ML-r2SCAN meta-GGA gives Ga0.17As0.16Sb0.14Te0.53 glass (remark: a learned potential made the glass) a zero-frequency dielectric constant of 25.6.